ML estimates for real and hypothetical materials (not calculations):

According to ML-r2SCAN+rVV10, single-layer BiOBr on a NbS₂ electrode has an unrelaxed work of separation W_sep of 0.2 J/m^2. At the ML-r2SCAN+rVV10 level, single-layer SnS on a Zn(0001) electrode shows an unrelaxed work of separation W_sep of 0.5 J/m^2. At the ML-r2SCAN+rVV10 level, single-layer BiOCl on a Pd(110) electrode shows an unrelaxed work of separation W_sep of 0.8 J/m^2. At the ML-r2SCAN+rVV10 level, single-layer HfSe₂ on a Tl(101̄0) electrode shows an unrelaxed work of separation W_sep of 0.5 J/m^2. According to ML-r2SCAN+rVV10, single-layer phosphorene on a TiN(100) electrode has an unrelaxed work of separation W_sep of 0.9 J/m^2. According to ML-r2SCAN+rVV10, single-layer Bi₂Te₃ on a PtTe₂ electrode has an unrelaxed work of separation W_sep of 0.3 J/m^2. At the ML-r2SCAN+rVV10 level, single-layer MoSe₂ on an Ag(110) electrode shows an unrelaxed work of separation W_sep of 0.8 J/m^2. At the ML-r2SCAN+rVV10 level, monolayer PdS2 on MoSi2(110) shows an unrelaxed work of separation W_sep of 1.6 J/m^2. At the ML-r2SCAN+rVV10 level, single-layer SnS₂ on a TaC(100) electrode shows an unrelaxed work of separation W_sep of 1.3 J/m^2. According to ML-r2SCAN+rVV10, monolayer antimonene on Ga(010) has an unrelaxed work of separation W_sep of 1.0 J/m^2. At the ML-r2SCAN+rVV10 level, single-layer HfS₂ on a ZrSiS electrode shows an unrelaxed work of separation W_sep of 0.3 J/m^2. According to ML-r2SCAN+rVV10, single-layer ZrNCl on a Zn(101̄0) electrode has an unrelaxed work of separation W_sep of 0.3 J/m^2. According to ML-r2SCAN+rVV10, single-layer GaS on a HfN(100) electrode has an unrelaxed work of separation W_sep of 1.9 J/m^2. According to ML-r2SCAN+rVV10, single-layer ZrS₂ on a HfSiS electrode has an unrelaxed work of separation W_sep of 0.3 J/m^2. According to ML-r2SCAN+rVV10, single-layer BiOBr on an Os(0001) electrode has an unrelaxed work of separation W_sep of 0.5 J/m^2. At the ML-r2SCAN+rVV10 level, single-layer PdS₂ on an IrTe₂ electrode shows an unrelaxed work of separation W_sep of 0.3 J/m^2. At the ML-r2SCAN+rVV10 level, monolayer InSe on TiC(100) shows an unrelaxed work of separation W_sep of 0.4 J/m^2. According to ML-r2SCAN+rVV10, single-layer MoSSe (S side down) on a Cd(101̄0) electrode has an unrelaxed work of separation W_sep of 0.5 J/m^2. At the ML-r2SCAN+rVV10 level, single-layer ZrSe₂ on a HfSiS electrode shows an unrelaxed work of separation W_sep of 0.3 J/m^2. At the ML-r2SCAN+rVV10 level, single-layer GaTe on an Ag(111) electrode shows an unrelaxed work of separation W_sep of 0.6 J/m^2. At the ML-r2SCAN+rVV10 level, single-layer arsenene on a Cu(111) electrode shows an unrelaxed work of separation W_sep of 1.2 J/m^2. At the ML-r2SCAN+rVV10 level, single-layer MoTe₂ on a Pt(111) electrode shows an unrelaxed work of separation W_sep of 1.4 J/m^2. At the ML-r2SCAN+rVV10 level, single-layer WSi₂N₄ on a TiN(110) electrode shows an unrelaxed work of separation W_sep of 0.7 J/m^2. At the ML-r2SCAN+rVV10 level, monolayer BiOCl on Tl(10-10) shows an unrelaxed work of separation W_sep of 0.3 J/m^2.